Surrogate-model predictions for real and hypothetical materials (not simulated directly):

- Sr5Sb3F (I4/mcm, No. 140), Sr vacancy hopping, ion charge: 2, path: the easiest: ML-HSE06 on a learned potential's paths Em 0.75 eV
- glassy Si–Hf–Zr–O (18.3 at.% Si, 8.7 at.% Hf, 6.3 at.% Zr and 66.7 at.% O): ML-r²SCAN (remark: a learned potential made the glass) static k value 8.8
- YZrMn3Bi(0001) (P63mc, No. 186): ML-r²SCAN surface energy σ 1.16 J/m2
- La2Ca2O5 (Pbam, No. 55): ML-HSE06 ε∞ 3.76
- Y4Sb2O (I4/mmm), (100) surface: ML-r2SCAN+rVV10 WF 3.15 eV
- solid solution of bismuth in copper at a temperature of 750 K: ML-r²SCAN ΔG_seg at grain boundaries -1.02 eV
- ordered In0.25Al0.75As (P-43m, No. 215), Co_{Al}: an ML model of the study of a defect (r2SCAN, against HSE06's band edges, with one trapped carrier's self-interaction removed) (remark: further charges may be stable) defect formation energy for a midgap Fermi level, minimized over the allowed atomic chemical potentials 1.09 eV
- In2Hf2O7 (C2/m), (110) surface, from the bulk band edges: ML-HSE06 ionization potential 8.32 eV
- PdInF5 (P21/c), neutral Pd vacancy, Pd-rich: ML-r²SCAN E_f 3.21 eV
- C (110) (Fd-3m) covered by Pd13Te3 (111) (Fd-3m): ML-r2SCAN+rVV10 (remark: this method failed a lab check) ideal work of separation 3.42 J/m2
- U2Mo3Si4 (P21/c), (010) surface: ML-r²SCAN WF 3.61 eV
- Y5Te7(40-1) (C2/m, No. 12): ML-r2SCAN+rVV10 surface energy σ 0.55 J/m2